| compound | space group | case | method | DFT-RPBE CO adsorption energy [eV] |
|---|---|---|---|---|
| Sr2NiPdB2N2 | No. 49 | (102)-oriented surface | ML-RPBE | -1.37 |